Estimated by a model fitted to DFT

At the ML-r²SCAN+rVV10 level, PtIn<sub>2</sub> (111) on a Bi<sub>2</sub>OS<sub>2</sub> (001) substrate (remark: this method failed a lab check: work of separation) shows a W<sub>sep</sub> of 0.53 J/m².

At the ML-r²SCAN+rVV10 level, SmRh (111) on an Ag<sub>2</sub>BaSnS<sub>4</sub> (100) substrate (remark: this method failed a lab check: work of separation) shows a W<sub>sep</sub> of 2.33 J/m².

At the ML-r²SCAN+rVV10 level, P21/m Pt6Si5(001) on Pm-3m NdCd(111) shows a W<sub>sep</sub> of 3.07 J/m².

At the ML-r²SCAN+rVV10 level, SrGa<sub>4</sub>O<sub>7</sub> (001) on a Ba<sub>2</sub>PCl (10-14) substrate shows a W<sub>sep</sub> of 0.98 J/m².

At the ML-r²SCAN+rVV10 level, CsPbCl<sub>3</sub> (100) on a NiO (100) substrate shows a W<sub>sep</sub> of 0.61 J/m².

At the ML-r²SCAN+rVV10 level, P63/mmc Zn(10-10) on I4/mcm CuAl2(110) shows a W<sub>sep</sub> of 1.7 J/m².

According to ML-r²SCAN+rVV10, C2/m Pt3Si(10-1) on Cc Cu2SnS3(010) (remark: this method failed a lab check: work of separation) has a W<sub>sep</sub> of 1.97 J/m².

At the ML-r²SCAN+rVV10 level, Bi (01-12) on a MoP<sub>2</sub> (010) substrate shows a W<sub>sep</sub> of 1.01 J/m².